These calculated values have been blurred a little, so none is exact.

At the approximate DFT (r2SCAN) level, the pair binding energy for Mg(Ga)′ + Zn(Ga)′ -> (Mg(Ga)–Zn(Ga))′′ (energy released on pairing) for the Mg–Zn complex (Mg(Ga)–Zn(Ga)) in zinc-blende GaAs (F-43m) is -0.36 eV.
Turning to the Cl–Si complex (Cl(O)–Si(Zn)) in wurtzite ZnO (P6_3mc), the approximate hybrid DFT (HSE06) pair binding energy for Fermi level at the valence band maximum (energy released on pairing) amounts to about -1.80 eV.
[approximate PBE0] The pair binding energy for Hf(Al)^• + Li(Al)^× -> (Hf(Al)–Li(Al))^• (energy released on pairing) for the Hf–Li complex (Hf(Al)–Li(Al)) in wurtzite AlN (P6_3mc) is about 0.4 eV.
Our approximate hybrid DFT (HSE06) estimate of the pair binding energy for La(Zr)^× + La(Zr)^× -> (La(Zr)–La(Zr))^× (energy released on pairing) for the La–La complex (La(Zr)–La(Zr)) in baddeleyite (ZrO2) (remark: the host may rearrange around La_Zr–La_Zr(0)) is 1.07 eV.
The pair binding energy for As(Si)^• + Hf(Si)^× -> (As(Si)–Hf(Si))^• (energy released on pairing) for the As–Hf complex (As(Si)–Hf(Si)) in α-quartz SiO2 (P3_221), according to approximate hybrid DFT (HSE06), is 0.2 eV.
Evaluating the pair binding energy for Vac(S)^× + Vac(S)^× -> (Vac(S)–Vac(S))^× (energy released on pairing) for a vacancy of S next to a vacancy of S in 2H-MoS2 (P63/mmc) with approximate hybrid DFT (HSE06) gives about 0.24 eV.
For Ge on Zr's site next to Nb on Zr's site in monoclinic ZrO2 (P21/c), the pair binding energy for Ge(Zr)′′ + Nb(Zr)^• -> (Ge(Zr)–Nb(Zr))′ (energy released on pairing) at the approximate hybrid DFT (HSE06) level of theory is 0.66 eV.
For the Mg–Ti complex (Mg(Hf)–Ti(Hf)) in monoclinic HfO2, approximate PBE0 gives the pair binding energy for Mg(Hf)′′ + Ti(Hf)′ -> (Mg(Hf)–Ti(Hf))′′′ (energy released on pairing) as -0.54 eV.
Within approximate hybrid DFT (HSE06), the pair binding energy for Ca(Y)^× + Vac(Y)^•• -> (Ca(Y)–Vac(Y))^•• (energy released on pairing) for the Ca–vacancy complex (Ca(Y)–Vac(Y)) in cubic Y2O3 (remark: Ca_Y–v_Y(+2) can rearrange into a lower defect; the host may rearrange around Ca_Y–v_Y(+2); the host may rearrange around v_Y(+2); a lower state of v_Y(+2) may be missing) comes to about 0.2 eV.
For the pair binding energy for B(Si)′ + O(N)^• -> (B(Si)–O(N))^× (energy released on pairing) of B on Si's site next to O on N's site in beta-Si3N4 (P63/m), approximate hybrid DFT (HSE06) yields 2.13 eV.
The table lists the approximate hybrid DFT (HSE06) pair binding energy for Fermi level in the middle of the gap (energy released on pairing) for Zr on In's site next to interstitial H in bixbyite In2O3 (Ia-3) as about -0.5 eV.
